Approximate values from a learned model for real and hypothetical materials (not simulated directly)

With ML-r2SCAN+U, we obtain for OsMnF₁₀ [P2₁/c] a bulk modulus K of 15.7 GPa.

Calculations on IrRhMg₄La₂ [Amm2] with ML-DFT-r2SCAN yield a bulk modulus K of 59 GPa.

With ML-r2SCAN+U, we obtain for NiFrP₃O₉ [R32] a bulk modulus K of 56 GPa.

With ML-DFT-r2SCAN, we obtain for NaTa₉C₆U₆ [P3̄1m] a bulk modulus K of 129 GPa.

With ML-r2SCAN+U+rVV10, we obtain for CuNaO₂ [C2/m] a bulk modulus K of 75 GPa.

With ML-r2SCAN+rVV10, we obtain for Cd₂AsCl₂ [P2₁/c] a bulk modulus K of 40.2 GPa.

With ML-DFT-r2SCAN, we obtain for W₁₁Mn₆Ce₂ [R3̄m] a bulk modulus K of 176 GPa.

With ML-DFT-r2SCAN, we obtain for La2O3 [Ia-3] a bulk modulus K of 118 GPa.